{"formula": "Si(100) with a NiSb2 overlayer", "xc": "ML-r2SCAN with HSE06 band edges", "remark": "this method failed a lab check", "electron barrier [eV]": 0.62}